Estimated by a model fitted to DFT

Calculations on the tetragonal SnO2(110)/orthorhombic Ag2GeS3(110) interface with surrogate r2SCAN+rVV10 yield an ideal work of separation (W_sep) of 1 J/m².